Within ML-r2SCAN, Pd2AlSb (space group Fm-3m) is found to have a mass density of 8.8 g/cm3.

MgTiRhPd (space group F-43m) was studied in ML-r2SCAN, where its mass density equals 7.7 g/cm3.